Estimated by a model fitted to DFT

According to estimated r2SCAN+rVV10, Pm-3m CsAu(110) on a Pnma GeSe(100) substrate has a work of separation of 0.5 J/m^2.
At the estimated r2SCAN+rVV10 level, P-3m1 Ti2O(0001) on a Fm-3m InTe(111) substrate shows a work of separation of 2.5 J/m^2.
According to estimated r2SCAN+rVV10, Cmcm YGe3(010) on a P-6m2 WC(10-10) substrate has a work of separation of 3.5 J/m^2.
According to estimated r2SCAN+rVV10, the interface between Li(110) and YB6(111) (remark: this method has passed no lab check, and failed one on pairs that react) has a work of separation of 1.4 J/m^2.
According to estimated r2SCAN+rVV10, the interface between Pb(111) and Re-terminated ReB2(0001) (remark: this method has passed no lab check, and failed one on pairs that react) has a work of separation of 2.5 J/m^2.
According to estimated r2SCAN+rVV10, P4132 Ta3Al2C(100) on Pm-3n Mo3Si(110) has a work of separation of 5 J/m^2.
According to estimated r2SCAN+rVV10, P63/mcm Hf5Si3(10-11) on P-4m2 AlInP2(100) [zincblende (110)] (remark: this method failed a lab check: work of separation) has a work of separation of 2.2 J/m^2.
At the estimated r2SCAN+rVV10 level, Cu3Au(111) on IrSi(011) (MnP structure) (remark: this method has passed no lab check, and failed one on pairs that react) shows a work of separation of 2.9 J/m^2.
At the estimated r2SCAN+rVV10 level, Pnma Ir3Si4(100) on a Fm-3m Al(100) substrate shows a work of separation of 2.7 J/m^2.
According to estimated r2SCAN+rVV10, Fd-3m HfMo2(100) on an Ibam Na3AgO2(001) substrate (remark: this method failed a lab check: work of separation) has a work of separation of 2.5 J/m^2.
According to estimated r2SCAN+rVV10, Fd-3m Gd2Ti2O7(110) on a Fm-3m ThO2(110) substrate has a work of separation of 1.1 J/m^2.
According to estimated r2SCAN+rVV10, I4/m Zr5Te4(100) on a Pm-3m YbIn(100) substrate has a work of separation of 1.3 J/m^2.